- Na$_{2}$LiUCl$_{6}$ in R3: ML-r²SCAN+U gap to the next-higher conduction band in the same spin channel 0.02 eV
- Zn2CoF6 in C2/c: ML-r²SCAN+U gap to the next-higher conduction band in the same spin channel 0.88 eV